# A fitted model's guesses for possibly hypothetical materials (not simulated directly)

Tl2HgMnCl6 (C2/m, no. 12) was studied in ML-r2SCAN+U+rVV10 shifted to the HSE06 gap, where its refractive index n (λ → ∞) equals 2.0.

IrCrFeF6 (Cc, no. 9) was studied in ML-r2SCAN+U shifted to the HSE06 gap, where its refractive index n (λ → ∞) equals 1.8.

Within ML-r2SCAN shifted to the HSE06 gap, Mg11Zn24BeO36 (Fmm2, no. 42) is found to have a refractive index n (λ → ∞) of 1.8.

AgLiTiS3 (Pca2_1, no. 29) was studied in ML-r2SCAN shifted to the HSE06 gap, where its refractive index n (λ → ∞) equals 3.1.

Sr3CdSiGe2O10 (Pc, no. 7) was studied in ML-r2SCAN shifted to the HSE06 gap, where its refractive index n (λ → ∞) equals 1.7.

C10K18N2O8Zn (P2_1/c, no. 14) was studied in ML-r2SCAN+rVV10 shifted to the HSE06 gap, where its refractive index n (λ → ∞) equals 1.8.

NaMgInCl6 (P-31c, no. 163) was studied in ML-r2SCAN+rVV10 shifted to the HSE06 gap, where its refractive index n (λ → ∞) equals 1.7.

Within ML-r2SCAN+rVV10 shifted to the HSE06 gap, C8H14CdF2N6O2 (P-1, no. 2) is found to have a refractive index n (λ → ∞) of 1.6.